Properties predicted by machine learning

67ZnO·22GeO2·11WO3 glass by ML-r2SCAN+rVV10 (remark: a learned potential made the glass) → Young modulus 77 GPa
Ge59Sb21Se20 glass by ML-r2SCAN+rVV10 (remark: a learned potential made the glass) → Young modulus 48.8 GPa
73SiO2·21.2BaO·5.8P2O5 glass by ML-r2SCAN+rVV10 (remark: a learned potential made the glass) → Young modulus 51.8 GPa
amorphous Ti65Ge23Ta12 oxide by ML-r2SCAN+rVV10 (remark: a learned potential made the glass) → Young modulus 98 GPa
glassy Ni54Hf11Zr8Si27 by ML-DFT-r2SCAN (remark: a learned potential made the glass; the modulus is about 15% above a fully relaxed glass's) → Young modulus 143 GPa
glassy Fe54Zn26Ta8B12 by ML-DFT-r2SCAN (remark: a learned potential made the glass; the modulus is about 15% above a fully relaxed glass's) → Young modulus 129 GPa
Hf0.93Al0.07O1.31N0.437 glass by ML-r2SCAN+rVV10 (remark: a learned potential made the glass) → Young modulus 162 GPa
B20Te33S47 glass by ML-r2SCAN+rVV10 (remark: a learned potential made the glass) → Young modulus 17.7 GPa
amorphous Zn47As34In19 oxide by ML-r2SCAN+rVV10 (remark: a learned potential made the glass) → Young modulus 82 GPa
52.7La2O3·18.8Y2O3·21.4SiO2·7.1Ta2O5 glass by ML-r2SCAN+rVV10 (remark: a learned potential made the glass) → Young modulus 87 GPa
Hf0.57Al0.26La0.17O0.837N0.632 glass by ML-r2SCAN+rVV10 (remark: a learned potential made the glass) → Young modulus 138 GPa
61HfO2·29GeO2·10CaO glass by ML-r2SCAN+rVV10 (remark: a learned potential made the glass) → Young modulus 114 GPa
amorphous La50Nb33Hf17 oxide by ML-r2SCAN+rVV10 (remark: a learned potential made the glass) → Young modulus 87 GPa
amorphous Al59Hf28Si13 oxide by ML-r2SCAN+rVV10 (remark: a learned potential made the glass) → Young modulus 140 GPa
glassy Fe67Ni24Zr9 by ML-DFT-r2SCAN (remark: a learned potential made the glass; the modulus is about 15% above a fully relaxed glass's) → Young modulus 134 GPa
Ge3Te51S46 glass by ML-r2SCAN+rVV10 (remark: a learned potential made the glass) → Young modulus 16.7 GPa
(TiO2)0.92(TeO2)0.08 glass by ML-r2SCAN+rVV10 (remark: a learned potential made the glass) → Young modulus 112 GPa
30.7Ta2O5·40.5PbO·28.8HfO2 glass by ML-r2SCAN+rVV10 (remark: a learned potential made the glass) → Young modulus 68 GPa
(HfO2)0.974(La2O3)0.015(Ta2O5)0.01 glass by ML-r2SCAN+rVV10 (remark: a learned potential made the glass) → Young modulus 147 GPa
glassy Fe38Nb23Ga6B33 by ML-DFT-r2SCAN (remark: a learned potential made the glass; the modulus is about 15% above a fully relaxed glass's) → Young modulus 195 GPa
(SnO2)0.52(GeO2)0.3(SiO2)0.18 glass by ML-r2SCAN+rVV10 (remark: a learned potential made the glass) → Young modulus 86 GPa
Si45As16Se39 glass by ML-r2SCAN+rVV10 (remark: a learned potential made the glass) → Young modulus 32.6 GPa
amorphous Zn56Ge23Ta15P6 oxide by ML-r2SCAN+rVV10 (remark: a learned potential made the glass) → Young modulus 84 GPa
B74C26 glass (1.945 g/cm3) by ML-r2SCAN+rVV10 (remark: a learned potential made the glass) → Young modulus 225 GPa
TeHfOx glass (Te:Hf = 86:14) by ML-r2SCAN+rVV10 (remark: a learned potential made the glass) → Young modulus 50.8 GPa
66.7ZrO2·18Ta2O5·8.7Al2O3·6.7Lu2O3 glass by ML-r2SCAN+rVV10 (remark: a learned potential made the glass) → Young modulus 124 GPa
amorphous Hf41Al32Ta21Si6 oxide by ML-r2SCAN+rVV10 (remark: a learned potential made the glass) → Young modulus 131 GPa
glassy Fe81Zr9B4C6 by ML-DFT-r2SCAN (remark: a learned potential made the glass; the modulus is about 15% above a fully relaxed glass's) → Young modulus 138 GPa
glassy Fe81Y3Si5P11 by ML-DFT-r2SCAN (remark: a learned potential made the glass; the modulus is about 15% above a fully relaxed glass's) → Young modulus 139 GPa
Ga50Sb38Se12 glass by ML-r2SCAN+rVV10 (remark: a learned potential made the glass) → Young modulus 51.8 GPa
amorphous C95Hf5 at 2.472 g/cm³ by ML-r2SCAN+rVV10 (remark: a learned potential made the glass) → Young modulus 322 GPa
In23Ge47Se30 glass by ML-r2SCAN+rVV10 (remark: a learned potential made the glass) → Young modulus 48.5 GPa